The numbers that follow are not calculations or measurements: all are machine-learned estimates of what the specified method would give. Some random noise has been added.

Next is the complex formed when scandium at an interstitial site joins the Ge4V complex in silicon (remark: all defects neutral), where ML-predicted HSE06 hybrid DFT puts the incremental interstitial binding energy at 3.01 eV.
Our ML-predicted r2SCAN meta-GGA estimate of the segregation energy (final minus initial energy as the dopant leaves the semiconductor interior for the best interface site) for Ta<sub>2</sub>Si on Si(100) with an interstitial hydrogen atom at the interface (remark: an idealized interface) is about -1.2 eV.
Entry for Mo on Si's site next to vanadium on Si's site in 3C-SiC (F-43m): ML-predicted HSE06 hybrid DFT binding energy (positive if bound) for neutral pair from neutral constituents = 2.4 eV.
At the ML-predicted HSE06 hybrid DFT level, the stepwise interstitial binding energy for Ge containing the molybdenum interstitial attached to a monovacancy with four As substituted in its first shell (remark: all defects neutral) is 1.6 eV.
The ML-predicted r2SCAN+rVV10 functional places the relaxed work of separation for RuAl(110) on Sr-terminated SrHfO<sub>3</sub>(101) (orthorhombic perovskite type) with 5.3e14 boron atoms per square centimetre where the two meet (remark: this method failed a lab check: a work of adhesion's change between two substrates) at 2.4 J/m².
For the relaxed work of separation (cost per unit area of detaching the film, with the impurity on the more favourable face) for Ru-terminated RuSi(111) (caesium chloride type) coated with Ir(111), with boron at 3/4 monolayer coverage at the boundary (remark: this method has passed no lab check, and failed one on pairs that react), the ML-predicted r2SCAN+rVV10 value is 4.60 J/m².
